Estimated by a model fitted to DFT

At the ML-hybrid DFT (HSE06) level, a Cd–Cr defect pair (Cd_{Al}–Crᵢ) in aluminum nitride (AlN) (remark: shallow levels aren't counted) shows an ε(+2/+1) − E_v of 0.94 eV.